Machine-learning estimates, not calculations

surrogate HSE gives Sn on Ga's site next to interstitial Cu in wurtzite GaN [P63mc] (remark: shallow levels aren't counted) a (2+/0) level relative to the valence band maximum of 2.52 eV.